Compound, Symmetry, Case, Method, Result
La7PmBi7IO32, P2, (110) surface, an ML model of the study of adsorption in HSE06+D4 (starting from r2SCAN's structures), energy of adsorption of OH from the D4-corrected HSE06 hybrid functional 0.77 eV
Y4Si7, Pmm2, (100) surface, an ML model of the study of adsorption in HSE06+D4 (starting from r2SCAN's structures), energy of adsorption of CO from the D4-corrected HSE06 hybrid functional -1.18 eV
FePtCu, Imm2, (010) surface, ML-RPBE, energy of adsorption of OH (GGA-RPBE) 0.04 eV
Ru2Co3, C2/c, (20-1) surface, ML-RPBE, energy of adsorption of CO (GGA-RPBE) -1.77 eV
FeNb3, Pm-3m, (111) surface, ML-r2SCAN meta-GGA, O adsorption energy (r2SCAN) -2.63 eV
MgPdBi2, P-3m1, (01-11) surface, ML-r2SCAN meta-GGA, r2SCAN-calculated adsorption energy E_ads for OH -0.81 eV
Fe, P63/mmc, (0001) surface, "ML-BEEF-vdW, on RPBE's structures", BEEF-vdW oxygen adsorption energy E_ads -1.09 eV
Y2Ti5, Cmcm, (130) surface, ML-RPBE, energy of adsorption of CO (GGA-RPBE) -3.25 eV
SrPt4Mg12, Im-3, (100) surface, an ML model of the study of adsorption in HSE06 (starting from r2SCAN's structures), E_ad of N using HSE06 -0.35 eV
GeBi4Te7, Amm2, (001) surface, ML-RPBE, hydrogen adsorption energy calculated with the RPBE functional 0.80 eV
ZrTa2C, P4/nmm, (001) surface, "ML-BEEF-vdW, on RPBE's structures", OH adsorption energy (BEEF-vdW) -1.03 eV
ZrTe, R-3m, (01-18) surface, ML-r2SCAN meta-GGA, F adsorption energy (r2SCAN) -2.24 eV